Neural-network predictions for known or invented materials.

1. Ca4GeP4 in P4_2/nmc, C at the P position: ML-r2SCAN with HSE06 band edges (remark: further charges may be stable) (0/-) CTL above the VBM 0.62 eV